Estimated by a model fitted to DFT

When Al on Ca's site next to Te on F's site in CaF2 (Fm-3m) is calculated with ML-estimated HSE06 (remark: shallow levels aren't counted), the distance of the +1/0 level below the conduction band is 5.66 eV.
We ran ML-predicted HSE06 on the 1NN complex of a single Ba atom replacing Ti with Mo substituting for Ti in rutile (TiO2) and found that its binding energy of the complex formed via Ba_Ti(0) + Mo_Ti(+2) → Ba_Ti–Mo_Ti(+2) is 0.1 eV.